Estimates, from a fitted model

Columns: ML-estimated Young modulus [GPa]; ML-estimated atomic volume [Å³]; ML-estimated melting point [kelvins]; ML-estimated Debye temperature θ_D [K]; ML-estimated thermal conductivity [W m⁻¹ K⁻¹]
S3Mn 75, 19.4, 1020, 330, 3.10
YbZrH<sub>3</sub>Pd 111, 11.9, 1242, 290, 8.6
Ca<sub>2</sub>Pd<sub>6</sub>Cu<sub>3</sub>Ru<sub>3</sub>O<sub>17</sub> 133, 11.2, 1437, 370, 3.85
Cd<sub>2</sub>SiSeS<sub>3</sub> 48.8, 24, 1281, 230, 1.22
Ti4AlP3 223, 15.0, 2071, 600, 7.6
Al<sub>3</sub>Co<sub>0.52</sub>Cu<sub>1.48</sub> 180, 14.2, 1225, 490, 46.3
Ta<sub>10.2</sub>Pt<sub>2.8</sub> 289, 17.3, 2682, 280, 11.4
Ti<sub>5</sub>C<sub>6</sub>W 494, 10.3, 3172, 800, 29.5
P-3m1 Pt<sub>0.77</sub>Cr<sub>0.23</sub>Te<sub>2</sub> 72, 25, 1292, 200, 6.7
Hf6V4C7N3 412, 11.2, 2899, 550, 14.4
Nb<sub>2</sub>Ni 198, 15.6, 1752, 360, 12.9
Ba<sub>3</sub>FeN<sub>3</sub> 49.7, 22, 1196, 220, 1.42
Ni<sub>0.47</sub>Cu<sub>0.53</sub> 171, 11.3, 1333, 390, 141
Dy<sub>2</sub>TlNbO<sub>6</sub> 140, 14.4, 1888, 340, 1.16
CaCo<sub>1.65</sub>Ni<sub>0.35</sub>Sb<sub>2</sub> 103, 19.5, 1277, 270, 8.3
BaMgPr2Se5 71, 27, 1609, 230, 0.79
Pt<sub>3</sub>O 157, 13.8, 1408, 220, 17.5
Sr9Ge38 73, 22, 909, 270, 8.0
HoGa<sub>6</sub> 92, 19.0, 867, 290, 22.4
I4<sub>1</sub>/amd ScAsO<sub>4</sub> 194, 11.4, 1764, 580, 9.8
EuMoO<sub>9</sub>W<sub>2</sub> 128, 13.4, 1489, 360, 2.54
R-3m CsTaN<sub>2</sub> 83, 21, 1689, 230, 4.00
Mn<sub>3</sub>Pd<sub>2</sub>C<sub>12</sub>Cl<sub>22</sub> 13.0, 24, 445, 160, 1.65
NdHfZrTiVC<sub>5</sub> 317, 12.6, 2636, 560, 12.0